# ML estimates for possibly hypothetical materials

Formula; Symmetry; System; Theory; Remark; Result
monoclinic Zr2Ti7Sn9; C2/m; -; ML-HSE06; -; density ρ 7.2 g/cm3
Mg3CuSn3Ge2; P-62m; -; ML-r2SCAN; -; v_t 1.4 km/s
InAlN (In fraction 0.1875)/In0.125Al0.5625Ga0.3125N heterojunction, coherently strained to (10−10)-oriented In0.25Al0.75N; -; -; ML-HSE06 + SOC; -; estimated band gap E_g of In0.125Al0.5625Ga0.3125N 3.7 eV
tetragonal CsNi2Ga2; I4/mmm; -; ML-r2SCAN; -; ε_2 at 2 eV excluding the intraband (Drude) term 11
hexagonal Se5Mo4Al; P63mc; -; ML-r2SCAN; -; maximum on-site magnetic moment 0.23 Bohr magnetons
monoclinic Cs5SnAs2P; P21/c; at 300 K; ML-r2SCAN+rVV10; -; wavenumber below which vibrational modes carry 50% of the heat current 19 cm-1
monoclinic SrNiTi2O6; C2/c; -; ML-r2SCAN+U; -; spin wave (SW) bandwidth W_SW 4 meV
cubic Ti4Sb2N; Fd-3m; -; ML-r2SCAN; probably metallic, and in good metals electrons carry most of the heat; κ_L,min 1.0 W/m-K
triclinic Na6Si3Hg3Te8S4; P-1; -; ML-r2SCAN+rVV10; -; cohesive energy including spin-orbit coupling 2.9 eV atom⁻¹
rhombohedral CoNi2Cu; R3m; -; ML-r2SCAN; -; volume-normalized absorption cross section of a small nanosphere in water (400–700 nm) 15 μm²/μm³
trigonal TiS2(0001) with a cubic GaAs(110) overlayer; -; -; ML-r2SCAN+rVV10 with HSE06 band edges; -; barrier height for electrons going from TiS2 to GaAs 1.0 eV
monoclinic Zn2RhAl3; Pm; -; ML-r2SCAN; -; average volume per atom 15 Å³/atom
amorphous Ti-Ge-Si-O (cation ratio Ti:Ge:Si = 59:31:10); -; -; ML-r2SCAN+rVV10; a learned potential made the glass; mean cation coordination number 4.9
Ni3Au2Al2; C2/m; -; ML-r2SCAN; -; N(E_F) 0.51 per eV per atom
tetragonal Na2RhF6; P42/mnm; -; ML-r2SCAN; -; phonon free energy at 298 K 12 meV atom⁻¹
hexagonal Ga(ClO3)3(10-10) surface; P63; -; ML-r2SCAN; -; occupied surface-state energy referenced to the valence band top 0.9 eV